CuO12Ru2Sr6 in C2/m was studied in ML-DFT (r2SCAN), where its hole mass equals 4.9 m_e.